Neural-network predictions for possibly hypothetical materials (not simulated directly).

Ta6Ga5Sc (Immm) by ML-r2SCAN → highest plasma frequency 4.22 eV
La₂AgAu (Pm) by ML-r2SCAN → highest plasma frequency 3.17 eV
Zr₃Au₂Ag₄ (C2/m) by ML-r2SCAN → highest plasma frequency 4.56 eV
LaPdAuSn₂ (P4/nmm) by ML-r2SCAN → highest plasma frequency 5.23 eV
Mn4Ga3 (P6/mmm) by ML-r2SCAN → highest plasma frequency 4.66 eV
NCu₂Si (P6₃/mmc) by ML-r2SCAN → highest plasma frequency 6.18 eV
Ni12ZnB5 (P-3m1) by ML-r2SCAN → highest plasma frequency 3.04 eV
Ti4Co2Pt3 (Fmm2) by ML-r2SCAN → highest plasma frequency 2.69 eV
ScMg₃In₂ (Pmc2₁) by ML-r2SCAN → highest plasma frequency 4.19 eV
LaGeBi (Cmcm) by ML-r2SCAN+rVV10 → highest plasma frequency 5.72 eV
Rh2Pt2AlGe3 (Pm) by ML-r2SCAN → highest plasma frequency 5.61 eV
Ca₃Y₂Al₄ (C2/m) by ML-r2SCAN → highest plasma frequency 2.53 eV